# Surrogate-model predictions for known or invented materials (not first-principles results)

The (0001) surface of ZrAu6Al2 (P-3m1) was studied in ML-r2SCAN, where its surface energy γ equals 0.92 J m-2.

Within ML-r2SCAN+U and HSE06, CaMnSi2O6 (P42mc) is found to have an ε∞ of 2.90.

Within ML-r2SCAN, a scandium/gallium antimonide (100) Schottky junction is found to have an interfacial energy of -1.97 J m-2.

Within ML-r2SCAN+U, Ho2V2O7(100) (P-1) (from the bulk band edges) (remark: 4f levels left out) is found to have an ionisation energy of 4.71 eV.

Within ML-r2SCAN, ZrVSi on BAs(001) is found to have an interfacial energy of 0.55 J m-2.

monolayer gallium selenide in contact with zirconium carbide (100) was studied in ML-r2SCAN+rVV10 with HSE06 band edges (remark: this method failed a lab check), where its Schottky barrier to the conduction band equals 0.51 eV.

Within ML-HSE06, BaNbO2N (P4mm) is found to have an ε∞ of 5.10.

Within ML-r2SCAN, the Cd impurity in Mo at T = 650 K is found to have a Gibbs free energy of grain boundary segregation of -1.00 eV.

a TaPt3/gallium nitride (000-1) Schottky junction was studied in ML-r2SCAN with HSE06 band edges (remark: this method failed a lab check), where its Schottky barrier to the conduction band equals 1.33 eV.

Within ML-r2SCAN, a-Si–Y–O–N (30.8 at.% Si, 4.2 at.% Y, 59.1 at.% O and 5.8 at.% N) (remark: a learned potential made the glass) is found to have an estimated Eg (with band tails) of 4.08 eV.

Within ML-r2SCAN, amorphous Co43Fe38Al11B8 (remark: a learned potential made the glass) is found to have a formation energy of -0.01 eV per atom.

Within ML-r2SCAN, the Mg impurity in Co at T = 800 K is found to have a Gibbs free energy of grain boundary segregation of -0.51 eV.

The (112) surface of LiMg2ZnInO5 (Cm) was studied in ML-r2SCAN, where its surface energy γ equals 1.25 J m-2.

RhH3 (P4/nmm) was studied in ML-r2SCAN, where its enthalpy of formation equals 0.04 eV per atom.

Within ML-r2SCAN, Ce2Si2S7(010) (P-1) is found to have an ionisation energy of 5.35 eV.

BaSrCe2O6 (P21/m) was studied in ML-r2SCANh, where its estimated energy gap equals 3.59 eV.

Within ML-HSE06, HfTl3SnTe5 (C2/m) is found to have an estimated energy gap of 0.00 eV.

Zn3Ge3N4 (I212121) was studied in ML-r2SCANh, where its enthalpy of formation equals -0.09 eV per atom.

C16H18Cl2O2Hf (P-1) was studied in ML-r2SCAN+rVV10, where its conduction-band effective mass equals 10.6 m_e.

Within ML-r2SCAN with HSE06 band edges, CoSi on AlN(10-10) (remark: this method failed a lab check) is found to have a Schottky barrier to the conduction band of 2.52 eV.

Within ML-r2SCAN, an amorphous SiO2–HfO2 dielectric stack incorporating a layer of Li–Eu–O with cation fractions of 75% Li and 25% Eu (remark: a learned potential made the glass; this method failed a lab check; the HfO2 is largely crystalline) is found to have a ΔVT of -0.770 V.

Within ML-r2SCAN+rVV10, a-Sn23.6Nb5.8Hf2.9O67.6 (remark: a learned potential made the glass) is found to have a Young's modulus E of 121 GPa.

RhSn on AlGaN2(10-10) was studied in ML-r2SCAN, where its interfacial energy equals 2.03 J m-2.

Zn3MnS4(10-12) (P63/mmc) was studied in ML-r2SCAN+rVV10, where its ionisation energy equals 5.76 eV.